About these data: all values are estimated by a machine-learned model of the named method and are neither calculated nor measured. Some random noise has been added.

The ML-r2SCAN relaxed separation work for β-gallia-type Ga2O3(010) covered first with an amount of N equivalent to 1/4 ML and then with Rh(111) (remark: not checked against measurements) is about 1.0 J/m².
For a system consisting of the Ni_i defect at the TiAl2/Si(110) interface (remark: an idealized interface), the ML-r2SCAN interface segregation energy (referenced to the dopant inside the semiconductor, negative if the best interface site attracts it) is -1.2 eV.
The predicted complex binding energy (sum of the two neutral formation energies minus that of the neutral pair) for a single vanadium atom replacing Zn with C on the Zn sublattice as its nearest neighbour in wurtzite ZnO, using ML-HSE06, is 0.8 eV.
For reference, the ML-r2SCAN film-substrate work of separation (including relaxation, with the impurity remaining on the surface where it is more stable) for AgMg(110)/ilmenite-type ZnTiO3(0001) with an amount of F equivalent to 1/2 ML between film and substrate (remark: not checked against measurements) is 1.21 J/m2.
For W(110) on rock salt-type HfN(110) with Si at a coverage of 2/3 ML between them (remark: this method has passed no lab check, and failed one on pairs that react), the ML-r2SCAN+rVV10 relaxed work of separation (cost per unit area of detaching the film, with the impurity on the more favourable face) is 3.3 J/m2.
The ML-r2SCAN solute segregation energy (energy with the dopant at its preferred interface site less that with it in the semiconductor) for a substitutional In atom at an interface site in the NbB2/Si(110) stack (remark: an idealized interface) is -2.0 eV.
For a system consisting of Bi occupying one Ge site where Pd2Ge (Fe2P type) meets Ge(111) (remark: an idealized interface), the ML-r2SCAN segregation energy (negative when the best interface site is more stable than a site inside the semiconductor) is about -1.2 eV.
[ML-r2SCAN] The relaxed work of separation (cost per unit area of detaching the film, with the impurity on the more favourable face) for LiTaO3(11-20) (lithium niobate structure) coated with TiN(001), with 3.7e14 C atoms per square centimetre at the boundary (remark: not checked against measurements) is 0.87 J/m2.
For reference, the ML-HSE06 defect-pair binding energy (all species neutral, positive for attraction) for a defect pair in θ-Al2O3 with the C interstitial next to a single Li interstitial is about 3.0 eV.
Q: What is the ML-r2SCAN+rVV10 relaxed work of separation (cost per unit area of detaching the film, with the impurity on the more favourable face) for the Au(111)/MoB(112) (α-MoB structure) interface after the addition of S at 0.62 monolayer coverage (remark: this method has passed no lab check, and failed one on pairs that react)? A: about 0.7 J/m².
As for C49-type TiSi2(010) coated with Al3Sc(111), with N at a dose of 6.2e14 cm^-2 at the boundary (remark: this method has passed no lab check, and failed one on pairs that react), the relaxed work of separation (impurity left on the energetically preferred surface) with ML-r2SCAN+rVV10 comes out at 1.86 J/m2.
The ML-r2SCAN data give the dopant segregation energy (best interface site relative to the semiconductor interior, negative if the interface is preferred) for a single Ga atom replacing Si at an interface site in the Ru/Si(111) stack (remark: an idealized interface) as -0.84 eV.
ML-HSE06 | Sb on the Ga sublattice next to Re on the Ga sublattice in Ga2O3 (C2/m) | defect binding energy (pair and separate parts all uncharged, positive means bound) | about -0.77 eV
The relaxed separation work (lower of the values for leaving the impurity on the film or on the substrate) for Cd(0001) in contact with TiO2-ended BaTiO3(001) (cubic perovskite structure) across an interface containing S at 0.83 monolayer coverage (remark: not checked against measurements), according to ML-r2SCAN, is about 0.1 J/m².
This section concerns the Hf2Ni/Si(001) heterointerface hosting the Ni interstitial (remark: an idealized interface), whose segregation energy (energy change on moving the dopant from inside the semiconductor to its most stable interface site) in ML-r2SCAN is -1.2 eV.
Evaluating the segregation energy (best interface site versus semiconductor bulk, negative values favour pile-up) for a single Cu interstitial at an interface site in the Na (bcc)/Si(110) stack (remark: an idealized interface) with ML-r2SCAN gives about -1.4 eV.
The table lists the ML-r2SCAN segregation energy per atom (most stable interface position minus a position inside the semiconductor) for the H interstitial where amorphous La0.6Sc0.4O1.5 meets SiGe(001) (remark: an idealized interface; a learned potential made the glass) as -0.09 eV.
